- orthorhombic YMgSc8Nb3C8 (space group No. 36), Sc–Mg antisite pair, charge: 0: ML-r2SCAN site-exchange energy for two neighboring atoms 1.10 eV